Estimated by a model fitted to DFT

1. R-3m Bi2Se3(0001) on Pnma NdGaO3(110): ML-predicted r2SCAN+rVV10 work of separation 0.4 J/m^2
2. P21/m HfTe3(001) on Pm-3m ZrIr3(100): ML-predicted r2SCAN+rVV10 work of separation 2.4 J/m^2
3. film of WC-type molybdenum phosphide (10-10) on cubic lead sulfide (110): ML-predicted r2SCAN+rVV10 (remark: this method failed a lab check: work of separation) work of separation 0.8 J/m^2
4. film of orthorhombic yttrium monosilicide (001) on cubic sodium chloride (110): ML-predicted r2SCAN+rVV10 (remark: this method failed a lab check: work of separation) work of separation 0.7 J/m^2
5. film of B2 HoMg(110) on L12 NbIr3(110): ML-predicted r2SCAN+rVV10 work of separation 4.6 J/m^2
6. Cu3Au(111) on YB-ended YB2(11−21) (aluminium diboride structure): ML-predicted r2SCAN+rVV10 (remark: this method has passed no lab check, and failed one on pairs that react) work of separation 2.8 J/m^2
7. film of trigonal titanium diselenide (0001) on orthorhombic silver copper sulfide (010): ML-predicted r2SCAN+rVV10 (remark: this method failed a lab check: work of separation) work of separation 0.2 J/m^2
8. film of orthorhombic bismuth indate (010) on tetragonal germanium dioxide (100): ML-predicted r2SCAN+rVV10 work of separation 0.9 J/m^2
9. film of orthorhombic Zr2Se(010) on cubic Sc3InN(111): ML-predicted r2SCAN+rVV10 work of separation 2.4 J/m^2
10. film of cubic calcium(110) on tetragonal molybdenum dioxide (100): ML-predicted r2SCAN+rVV10 work of separation 2.8 J/m^2
11. film of orthorhombic aluminum titanate (010) on rhombohedral gallium fluoride (10-14): ML-predicted r2SCAN+rVV10 work of separation 1.8 J/m^2
12. film of tetragonal ditungsten boride (101) on tetragonal Cu2CdSiTe4(110): ML-predicted r2SCAN+rVV10 (remark: this method failed a lab check: work of separation) work of separation 2.4 J/m^2